Gd2W2MoO12 [P212121] by ML-hybrid DFT (HSE06) => static dielectric constant 7
Cs$_3$InO$_3$ [P2$_1$/c] by ML-DFT (r2SCAN) => static dielectric constant 11
DyAlO$_3$ [P6$_3$/mmc] by ML-hybrid DFT (HSE06) => static dielectric constant 17
SrSb2O6 [P-31m] by ML-DFT (r2SCAN) => static dielectric constant 9
Rb2CoGe2O6 [P-1] by ML-DFT (r2SCAN) => static dielectric constant 7
CuNi(SO$_4$)$_2$ [P2$_1$/c] by ML-r2SCAN+U and HSE06 => static dielectric constant 7
BaSrAg2Se2Cl2 [P4mm] by ML-DFT (r2SCAN) => static dielectric constant 14
Mg4Ta2O9 [P63cm] by ML-DFT (r2SCAN) => static dielectric constant 12
Lu$_3$BaO$_6$ [P$\bar{1}$] by ML-r2SCAN+U => static dielectric constant 16
La$_3$GaO$_6$ [Fmmm] by ML-DFT (r2SCAN) => static dielectric constant 19
Sc$_3$InO$_6$ [Cmc2$_1$] by ML-hybrid DFT (HSE06) => static dielectric constant 22
BaCeAgSe$_3$ [Cmcm] by ML-r2SCAN and r2SCAN+rVV10 => static dielectric constant 15